{"formula": "a-Si0.9Ho0.1N1.3/tungsten diselenide monolayer", "xc": "ML-r2SCAN with hybrid band edges", "remark": "a learned potential made the glass; this method failed a lab check; 4f levels left out", "electron barrier from the semiconductor into the insulator [eV]": 1.2}
{"formula": "a-Lu0.9Zr0.1O1.55/In2AsP", "xc": "ML-r2SCAN with hybrid band edges", "remark": "a learned potential made the glass; this method failed a lab check", "electron barrier from the semiconductor into the insulator [eV]": 2.8}